{"compound": "rhombohedral NiGe(BO₃)₂", "space_group": "R3̄, rhombohedral", "method": "ML-r2SCAN", "G [GPa]": 112}
{"compound": "rhombohedral CsYS₂", "space_group": "R3̄m, rhombohedral", "system": "missing sulfur atom", "method": "ML-r2SCAN+rVV10 with HSE06 band edges", "remark": "further charges may be stable", "E(0/+1) - E_VBM [eV]": 2.89}
{"compound": "monoclinic BeCr₅Se₈", "space_group": "C2/m, monoclinic", "method": "ML-HSE06", "predicted VBM–CBM gap [eV]": 0.00}
{"compound": "Nb₂Se₃/BeTe(110) interface", "method": "ML-r2SCAN with HSE06 band edges", "remark": "this method failed a lab check", "n-SBH [eV]": 1.99}
{"compound": "amorphous Ge31Si12Ga15Sb26Se16", "method": "an ML model of a learned potential", "mass density [g/cm^3]": 4.99}
{"compound": "melt-quenched amorphous Co₅₉Fe₂₆Al₁₅", "method": "ML-r2SCAN", "remark": "a learned potential made the glass", "mass density [g/cm^3]": 7.62}
{"compound": "LaVSe4", "space_group": "P-1", "method": "ML-r2SCAN and r2SCAN+rVV10", "static dielectric constant": 13.1}
{"compound": "Ba6ScAl8Ag4Ir", "space_group": "C2/m", "system": "(101) surface", "method": "ML-r2SCAN", "work function Φ [eV]": 2.79}